# A fitted model's guesses for possibly hypothetical materials

Q: What does ML-r2SCAN+rVV10 give for a film of ZnSiN2(010) [Pna21] on YCrO3(100) [Pnma] (remark: this method failed a lab check)?
A: The work of separation is 2.82 J/m^2.

Task: estimate the ML-r2SCAN with HSE06's shift result for a-In13Ge9Sb17Se61 (remark: a learned potential made the glass; this method failed a lab check).
Answer: predicted optical band gap (Tauc) 1.50 eV

Task: estimate the ML-r2SCAN+rVV10 with HSE06 band edges result for BiVO4(010) [C2/c] with a GeTe(100) [Fm-3m] overlayer.
Answer: hole barrier from GeTe into BiVO4 3.16 eV

Task: estimate the ML-r2SCAN result for orthorhombic SrInZn (space group #62).
Answer: room-temperature resistivity 38.9 μΩ-cm